1. In2GaAlP4 (Pc): ML-r2SCAN+rVV10 E_form -0.48 eV per atom
2. SnO2–WO3–ZnO glass (70 mol% SnO2, 16 mol% WO3, 14 mol% ZnO): ML-r2SCAN+rVV10 (remark: a learned potential made the glass) energy of formation from the elements -1.81 eV per atom
3. Nb2ZrMgS8 (#3), temperature: 300: ML-DFT (r2SCAN) r2SCAN-BTE orientationally averaged lattice thermal conductivity at 300 K in the isotopically pure limit 4.4 W/(m·K)
4. TiO2–SiO2 glass (51 mol% TiO2, 49 mol% SiO2): an ML model of a learned potential volumetric mass density 2.97 g/cm^3
5. FeLaO3 (#6): ML-r2SCAN+U and HSE06 ε∞ 5.20
6. Pb3Tc electrode on a-Al2O3, interfacial oxygen 4.5 nm⁻²: ML-DFT (r2SCAN) (remark: a learned potential made the glass) rigid work of separation 1.69 J/m²
7. SrCoIrB2 (P-62m), (11-20) surface: ML-RPBE ΔE_C (RPBE) 2.11 eV
8. Al2FeO4 (#141): ML-DFT (r2SCAN) (remark: without LO-TO splitting) highest optical phonon frequency at Γ 768 cm^-1
9. Pd5In3/AlGaN2 (000-1) stack: ML-DFT (r2SCAN) interface energy 2.14 J/m²
10. HfCdCu2S4 (#111), indium incorporated on the cadmium sublattice: ML-r2SCAN+rVV10 with HSE06 band edges (remark: further charges may be stable) transition level ε(+/0) measured from the VBM 1.89 eV
11. (101)-oriented AgHfPt5 surface (#123): ML-DFT (r2SCAN) surface energy 1.86 J/m²
12. Ge16Sb18Se66 glass (at.%): ML-hybrid DFT (HSE06) (remark: a learned potential made the glass) estimated bandgap energy with band tails omitted 2.17 eV